Compound, Space group, Theory, Transverse acoustic velocity [km/s]
BaInMo2O8, #147, ML-r2SCAN+U, 1.96
ordered Ba0.5Sr0.5Si3Bi2, #166, ML-r2SCAN meta-GGA, 2.06